# A fitted model's guesses for real and hypothetical materials

When an isolated Al impurity in fcc gold is calculated with ML-r²SCAN, the heat of solution from its element is -0.82 eV.
When Ba2Tl4Cr2Cu3PbO11 [Pca21] is calculated with ML-r2SCAN+U+rVV10, the hole mass is 1.94 m_e.
When CaTaGa2Ni5IrAu [Pmm2] is calculated with ML-r²SCAN, the shear modulus is 55 GPa.
When GaGe7La8 [Fm-3m] is calculated with ML-r²SCAN, the estimated band gap is 0.00 eV.
We ran ML-r²SCAN on Fe3Co4Au2S16 [Imma] and found that its plasma frequency is 1.44 eV.
We ran ML-r²SCAN on LiGdF4 [I41/amd] and found that its static dielectric constant is 7.6.
We ran ML-r2SCAN+rVV10 on the (210) surface plane of MgNi2Sb [Fm-3m] and found that its work function is 4.08 eV.
When CuNiRhO4 [Imma] is calculated with ML-r2SCAN+U, the estimated band gap is 0.00 eV.
When V11FeMoIrPt3 [Cmm2] is calculated with ML-r²SCAN, the estimated band gap is 0.00 eV.
We ran an ML model of a learned potential on a-S-Se-Ge (29 at.% Se and 15 at.% Ge, balance S) and found that its density is 2.83 g/cm³.
We ran ML-r²SCAN on KMoO3(OH) [P-31c] (remark: without LO-TO splitting) and found that its highest zone-center phonon frequency is 3146 cm⁻¹.
When a hexagonal SrAgP(10-12)/orthorhombic KNbO3(010) junction, fit 3 is calculated with ML-r2SCAN+rVV10 (remark: this method failed a lab check), the work of separation is 1.04 J/m².
We ran ML-r2SCAN with hybrid band edges on a-Ge0.7Sc0.3O1.13N0.48/GaN (remark: a learned potential made the glass; this method failed a lab check) and found that its electron barrier is 1.05 eV.
We ran ML-r²SCAN on the (011) surface of Th5As4S [Immm] and found that its work function is 3.21 eV.
We ran ML-r²SCAN on the (102) surface plane of Hf2Ta4N3 [P42/mnm] and found that its work function is 3.68 eV.
When diamond(100) covered by V2C is calculated with ML-r2SCAN with HSE06 band edges (remark: this method failed a lab check), the electron barrier is 3.92 eV.
When Ba2OSe [Pmn21] (at 300 K) is calculated with ML-r2SCAN+rVV10, the isotopically pure lattice thermal conductivity is 1.74 W/(m K).
We ran ML-r²SCAN on the (310) surface plane of Sc3GaRu4 [P4/mmm] and found that its surface energy is 2.03 J/m².
We ran ML-r2SCAN+rVV10 with HSE06 band edges on S on Ga's site in AlGaS3 [Cmc21] (remark: further charges may be stable) and found that its transition level above valence band (0/-1) is 1.53 eV.
When the (110) surface of Y2MnS4 [Cmc21] is calculated with ML-r2SCAN+rVV10, the ionization potential is 5.53 eV.
When the (110) surface of VNi4Pt [F-43m] is calculated with an ML model of the study of adsorption in HSE06 (starting from r2SCAN's structures), the adsorption energy of O by HSE06 is -1.04 eV.
We ran ML-r²SCAN on SrCuAg4 [Cmcm] and found that its plasma frequency is 5.15 eV.
When AlGaN2(10-10) covered by YZn is calculated with ML-r²SCAN, the interface energy is -0.58 J/m².
When the (010) surface of HfSnSc2 [Pmmn] is calculated with ML-r²SCAN, the surface energy is 1.30 J/m².